Machine-learning estimates, not calculations

[surrogate r2SCAN+rVV10] Pm-3m LaPd3(100) on I-42d AgGaS2(101) (remark: this method failed a lab check: work of separation): work of separation W_sep = 2 J/m²
[surrogate r2SCAN+rVV10] Gd2BiO2 (001) (I4/mmm) on a CoSi (100) (P2_13) substrate: work of separation W_sep = 2.43 J/m²
[surrogate r2SCAN+rVV10] Cr3Si (111) (Pm-3n) on an Er (0001) (P6_3/mmc) substrate: work of separation W_sep = 3.94 J/m²
[surrogate r2SCAN+rVV10] F-43m BeS(110) on R-3 MgTiO3(0001): work of separation W_sep = 0.4 J/m²
[surrogate r2SCAN+rVV10] Fd-3m YIr2(110) on Fm-3m PrH2(110): work of separation W_sep = 2.98 J/m²
[surrogate r2SCAN+rVV10] Ta2N (10-10) (P-31m) on an YH2 (110) (Fm-3m) substrate: work of separation W_sep = 2.62 J/m²
[surrogate r2SCAN+rVV10] P63/mmc Ti2GaN(0001) on P4/nmm SnO(001) (remark: this method failed a lab check: work of separation): work of separation W_sep = 1.77 J/m²
[surrogate r2SCAN+rVV10] HfSiS (001) (P4/nmm) on a PtCoO2 (0001) (R-3m) substrate: work of separation W_sep = 3.27 J/m²
[surrogate r2SCAN+rVV10] CuPN2 (101) (I-42d) on a Sr3Ti2O7 (001) (I4/mmm) substrate: work of separation W_sep = 1.5 J/m²
[surrogate r2SCAN+rVV10] Pm-3n W(110) on Fm-3m Rb2Te(110) (remark: this method failed a lab check: work of separation): work of separation W_sep = 1.08 J/m²
[surrogate r2SCAN+rVV10] SrPd5 (0001) (P6/mmm) on a ZnSb2O6 (101) (P4_2/mnm) substrate (remark: this method failed a lab check: work of separation): work of separation W_sep = 1.74 J/m²
[surrogate r2SCAN+rVV10] BaTiO3 (100) (Amm2) on a LiBr (100) (Fm-3m) substrate: work of separation W_sep = 0.88 J/m²
[surrogate r2SCAN+rVV10] NiTiO3 (10-11) (R-3) on a BeF2 (10-10) (P3_121) substrate: work of separation W_sep = 1.78 J/m²
[surrogate r2SCAN+rVV10] Pm-3n Nb3Te(110) on Fd-3m LiZn(110): work of separation W_sep = 2.96 J/m²
[surrogate r2SCAN+rVV10] NiSi2 (111) (Fm-3m) on a TaNi3 (100) (Pmmn) substrate: work of separation W_sep = 3.8 J/m²
[surrogate r2SCAN+rVV10] P63/mmc Ta4AlC3(0001) on I-42d CdGeAs2(100) (remark: this method failed a lab check: work of separation): work of separation W_sep = 2.97 J/m²